Within ML-r2SCAN with hybrid band edges, SiGe with an amorphous Hf₀.₉Sc₀.₁O₁.₆₇N₀.₁₉ overlayer (remark: a learned potential made the glass; this method failed a lab check) is found to have an electron barrier of 1.81 eV.